Approximate values: calculated results with some random noise added.

The approximate r2SCAN value of the work of separation W_sep without relaxation for crystalline Ni3Ir/HfSiO4 (remark: a learned potential made the glass) is about 0.82 J/m².
At the approximate r2SCAN level, the work of separation W_sep without relaxation for Fe3Mg on amorphous HfSiO4 (remark: a learned potential made the glass) is about 1.2 J/m².
According to approximate r2SCAN, the work of separation W_sep without relaxation for crystalline Al/ZrO2 (remark: a learned potential made the glass) equals about 2.32 J/m².
Approximate r2SCAN predicts the work of separation W_sep without relaxation for crystalline Mo3WN4/HfO2, with 7 O/nm² at the interface (remark: a learned potential made the glass) to be about 3.22 J/m².
